Task: estimate the ML-r2SCAN shifted to the HSE06 gap result for Y2Mo3O12 in Pba2.
Answer: onset of direct absorption at 1 per μm 5.28 eV